Surrogate-model predictions

ZrSiO4, In on interstitial sites in the +1 charge state, zircon-type by ML-predicted HSE06 → migration energy 0.23 eV
SiC in P63mc, Mn(C) diffusing via V(C) [-1], 4H by ML-r2SCAN → diffusion barrier 4.32 eV
ZnTe in F-43m, Ge migration by the interstitial mechanism, zinc-blende, charge +4 by ML-predicted r2SCAN → hopping barrier for long-range diffusion 1.36 eV
TiO2, vacancy-mediated Ta_Ti (V_Ti partner) carrying total charge -3, anatase by ML-predicted r2SCAN → migration barrier 2.81 eV
AlAs in F-43m, Si_As + V_As complex with charge +2, zinc-blende by ML-predicted r2SCAN → hopping barrier for long-range diffusion 2.2 eV
CdTe, Ar interstitial in charge state 0, zinc-blende by ML-predicted HSE06 → migration barrier 0.76 eV
HfO2 in Pca21, interstitial N atoms in the -1 charge state, polar orthorhombic by ML-predicted r2SCAN → diffusion barrier 0.85 eV
Al2O3 in R-3c, migration of interstitial tungsten, corundum, charge +1 by surrogate r2SCAN → migration barrier 2.83 eV
zinc-blende GaSb, vanadium hopping between interstitial positions, charge state +2 by surrogate r²SCAN → migration barrier 1.17 eV
Si3N4 in P63/m, 0 state of interstitially diffusing Zr, β-phase by estimated r2SCAN → migration barrier 0.64 eV
bulk 2H-WS2, Sn interstitial with charge +2 by surrogate r2SCAN → hopping barrier for long-range diffusion 1.5 eV
GaAs in F-43m, vacancy-mediated Re_Ga (V_Ga partner) in charge state -2, zinc-blende by ML-estimated r2SCAN → diffusion barrier 2.23 eV
GeO2 in P42/mnm, interstitially diffusing Ga carrying total charge +1, rutile by ML-estimated HSE06 → activation energy for migration 0.65 eV
BeO in P63mc, migration of interstitial As, wurtzite, charge -1 by ML-estimated HSE06 → diffusion barrier 1.25 eV
InP in F-43m, +1 state of Ru interstitial, zinc-blende by estimated r2SCAN → migration enthalpy 0.81 eV
CaF2 in Fm-3m, Be_Ca bound to a nearest-neighbour Ca vacancy in charge state -2, fluorite-type by ML-estimated HSE06 → migration barrier 1.22 eV
hafnon, HfSiO4, interstitial N atoms with charge -1 by ML-r2SCAN → rate-limiting migration barrier 1.27 eV
ZnSe in F-43m, interstitially diffusing Ga [+1], zinc-blende by estimated r2SCAN → migration barrier 0.99 eV
ZnO, 0 state of Ni on interstitial sites, wurtzite by ML-r2SCAN → hopping barrier for long-range diffusion 0.72 eV
CoSi2 in Fm-3m, Sb migration by the vacancy mechanism, fluorite-type, on Si's site, paired with a vacancy of Si by ML-predicted r2SCAN → migration enthalpy 2.09 eV
Si, Sn(i)^+1, diamond-cubic by estimated HSE06 → migration barrier 1.1 eV
Cu2O in Pn-3m, Co migration by the interstitial mechanism, cuprite, charge +1 by ML-estimated r2SCAN → migration barrier 0.7 eV
Sc2O3 in Ia-3, C migration by the vacancy mechanism, bixbyite, on O's site, paired with a vacancy of O, charge -2 by ML-estimated HSE06 → hopping barrier for long-range diffusion 3.03 eV
Hf0.5Zr0.5O2 in hafnia's polar orthorhombic form, with Hf and Zr in alternate (001) planes, Cu(i) [+2] by surrogate HSE06 → long-range migration barrier 1.76 eV
C in Fd-3m, diffusing Zr interstitials [+2], diamond-cubic by ML-estimated r2SCAN → diffusion barrier 2.65 eV
LiTaO3, interstitial Ru atom in charge state +3, rhombohedral by estimated r2SCAN → migration barrier 2.34 eV
AlN in P63mc, vacancy-mediated cadmium diffusion, wurtzite, on Al's site, paired with a vacancy of Al, charge -4 by ML-r2SCAN → long-range migration barrier 2.37 eV
LaAlO3 in R-3c, Fe in interstitial configuration in charge state 0, rhombohedral by surrogate r2SCAN → migration energy 1.25 eV
Ga2O3 in C2/m, Lu(i) in charge state +3, β-phase by estimated r2SCAN → rate-limiting migration barrier 1.49 eV
germanium, I_Ge with a neighbouring V_Ge carrying total charge -2 by ML-predicted HSE06 → migration energy 1.41 eV
BAs in F-43m, Cr migration by the interstitial mechanism, zinc-blende, charge 0 by estimated r2SCAN → activation energy for migration 2.27 eV
SnO2 in P42/mnm, Mo interstitial carrying total charge +4, rutile by surrogate r2SCAN → migration barrier 1.41 eV